# Properties predicted by machine learning for known or invented materials

ML-DFT-HSE06 predicts that Cd3 In1 Mg1 Na1 O6 in C2 has an ion-clamped dielectric constant of 4.14.
ML-r2SCANh gives As2 Cs3 Rb2 Se25 Ta3 in P3m1 an ion-clamped dielectric constant of 5.51.
ML-DFT-HSE06 predicts that C6H4Cl2N2NiO in P2/c has an ion-clamped dielectric constant of 3.19.
ML-DFT-r2SCAN predicts that SbO2 in Pna21 has an ion-clamped dielectric constant of 4.89.
ML-DFT-HSE06 gives Ho2ZnPtO6 in Pmc21 an ion-clamped dielectric constant of 4.73.
ML-DFT-r2SCAN predicts that SrTi(TaO4)2 in C2/c has an ion-clamped dielectric constant of 4.44.
ML-r2SCAN and HSE06 gives Cr3 Mg2 Se8 V1 in R-3m an ion-clamped dielectric constant of 7.64.
ML-DFT-r2SCAN predicts that Li3Tl3Hg3Sb2S9 in C2/m has a r2SCAN electronic dielectric constant of 7.22.
ML-DFT-HSE06 predicts that Cl2 Cs1 K1 O8 in Pnnm has an ion-clamped dielectric constant of 2.15.
ML-DFT-r2SCAN gives Bi1 N16 O16 Sc15 Zn16 in Cm a r2SCAN electronic dielectric constant of 6.22.
ML-DFT-HSE06 predicts that PbNb2O3(SbO4)2 in R-3m has an ion-clamped dielectric constant of 4.36.
ML-r2SCAN0 predicts that I1 La4 O4 Sb1 in P2/m has an ion-clamped dielectric constant of 6.07.